Values estimated by a neural network (not first-principles results)

According to ML-r2SCAN+rVV10, R-3c NdAlO3(10-14) on Pm-3m AuZn(110) (remark: this method failed a lab check) has a work of separation of 1.28 J/m².
According to ML-r²SCAN, a (0001)-oriented surface of Ca₂LuO₄ in P3m1, trigonal has a surface energy of 0.63 J/m².
According to ML-r2SCAN with HSE06 band edges, a film of Ni₂In on AlGaAs₂(001) (remark: this method failed a lab check) has an electron barrier of 0.96 eV.
At the ML-r2SCAN, from the Fermi surface level, SrNi2 in P63/mmc shows a mean plasma frequency of 2.72 eV.
According to ML-r²SCAN, La₄Al₂Cu₄Si₄Pt in P4/mmm, tetragonal has a shear modulus of 53 GPa.
According to ML-GW (G0W0 from r2SCAN), RbF·H2O in Cm has a predicted band gap of 9.72 eV.
At the ML-HSE06 level, Ca₂Mn₇CrGa₁₄O₃₂ in R3m, rhombohedral shows a formation energy of -2.09 eV per atom.
According to ML-r²SCAN, Co₀.₇₇P₀.₁₂La₀.₁₁ amorphous alloy (remark: a learned potential made the glass; the modulus is about 15% above a fully relaxed glass's) has a Young's modulus of 110 GPa.